{"compound": "Y3SbTe6", "space_group": "C2/m, #12", "method": "ML-r2SCAN+rVV10", "electron effective mass m* [m_e]": 0.50}
{"compound": "K2TiCl4F2", "space_group": "C2/m, #12", "method": "ML-r2SCAN+rVV10", "electron effective mass m* [m_e]": 4.4}
{"compound": "Rb3NaHfZn2Br2Cl10", "space_group": "P-31c, #163", "method": "ML-r2SCAN+rVV10", "electron effective mass m* [m_e]": 3.3}
{"compound": "Tl2Ni3F8", "space_group": "C2/m, #12", "method": "ML-r2SCAN+U", "electron effective mass m* [m_e]": 1.92}